Predictions of a model fitted to DFT for possibly hypothetical materials (not first-principles results):

Crystal, Space group, Functional, Result
ordered Sr1.5Ca1.5Ag2, Amm2, ML-r2SCAN, plasma frequency along the direction where it is highest 3.21 eV
SrMgNi2Ag4, Amm2, ML-r2SCAN, interband contribution to ε_2 at 5 eV 3.49